Estimates, from a fitted model

The ML-estimated c lattice parameter of LiPO2 (I-42d, no. 122) at room temperature is 7.26 Å.